These calculated values have been blurred a little, so none is exact.

The electron barrier for Au on InGaAs2(110) (remark: this method failed a lab check: a barrier's change between two contacts on one III–V crystal; this method failed a lab check: a barrier's change between two nitrides or other such compounds on Si or Ge), according to approximate r²SCAN with HSE06 band edges, is -0.02 eV.
We consider a Ni (111)/ilmenite-type ZnTiO3 (10−14) stack, for which the approximate r²SCAN+rVV10 with HSE06 band edges electron barrier is 1.06 eV.
The electron barrier for ZrSi on O-terminated diamond(001) (remark: this method failed its lab check), according to approximate r²SCAN with HSE06 band edges, is about 3.56 eV.
The approximate r²SCAN with HSE06 band edges data give the electron barrier for TiSb on ZnO(0001) (remark: this method failed its lab check) as about -0.76 eV.
According to approximate r²SCAN+rVV10 with HSE06 band edges, the electron barrier for Pbcn Mo2C(010) on Fm-3m Li3Sb(111) (remark: this method failed a lab check: a barrier's change between two metals on one substrate) equals about 0.57 eV.
Checked the approximate r²SCAN+rVV10 with HSE06 band edges electron barrier for Y5Ge3 (10-10) on an AlF3 (11-20) substrate (remark: this method failed a lab check: a barrier's change between two metals on one substrate) and got about 3.23 eV.
This section concerns Pnma Co2Si(101) on P42/mnm MgF2(110) (remark: this method failed a lab check: a barrier's change between two metals on one substrate), whose electron barrier in approximate r²SCAN+rVV10 with HSE06 band edges is about 3.12 eV.
The approximate r²SCAN+rVV10 with HSE06 band edges value of the electron barrier for NbIr3 (110) on a Gd2O3 (110) substrate (remark: this method failed a lab check: a barrier's change between two metals on one substrate; 4f levels left out) is 1.47 eV.
Approximate r²SCAN with HSE06 band edges electron barrier for GaN (000-1) contacted by BeCu (remark: this method failed its lab check): 1.23 eV.
Estimated electron barrier for CuAl2 (101) on a Ca2Ge (100) substrate (remark: this method failed a lab check: a barrier's change between two metals on one substrate) (approximate r²SCAN+rVV10 with HSE06 band edges): 0.21 eV.
